Estimated by a model fitted to DFT

## P6/mmm TaB2(10-12) on Ibam Ba2ZnBi2(010)
estimated r²SCAN+rVV10 results
remark: this method failed a lab check: work of separation
work of separation W_sep: 1.56 J/m2